Estimates, from a fitted model

Columns: ML-estimated energy of formation [eV/atom]; ML-estimated melting temperature [K]; ML-estimated bulk modulus B [GPa]
Ti0.1CeCo0.9O2.968: -2.79, 1801, 161
KGdO2: -3.00, 2126, 80
Mg2BeF6: -3.78, 1248, 90
F6Rb2Zn: -2.33, 686, 26.3
CuH0.89F1.11: -1.16, 631, 42.3
Rh3C: -0.01, 1648, 266
Mn5In3: -0.02, 1226, 75
C22Cl18O2: -0.14, 523, 10.6
Ca(NH3)2Cl2: -0.96, 652, 25.7
La0.8Ce0.2Cl3: -2.76, 1071, 37.8
AgI2F7: -1.31, 444, 19.3
RbGa5Te8: -0.58, 1028, 23.1
ordered CsBr1.5Cl2.5: -1.05, 406, 8.7
LiNiF3: -2.61, 1261, 83
Si3BiSeCl13: -1.22, 435, 12.1
TbNb: 0.02, 1721, 78
Hg2Au: -0.06, 564, 63
hexagonal Ni0.93S0.6Se0.4 (P6_3/mmc): -0.45, 1258, 104
NH4In(SO4)2: -1.26, 660, 29.7
Ga4Ge0.75Si0.25O8: -2.25, 1809, 172
DyY2: -0.07, 1622, 41.0
PbPd: -0.36, 965, 86
EuMn5: -0.08, 1283, 65
P2S5: -0.24, 549, 10.4